Estimated by a model fitted to DFT

* Ge, sodium at an interstitial site neighboring vanadium at an interstitial site: ML-HSE pair binding energy (> 0 is attractive) for neutral pair from neutral constituents 0.47 eV
* θ-Al₂O₃, ruthenium interstitial migration, q=+2: estimated r²SCAN migration barrier 1.11 eV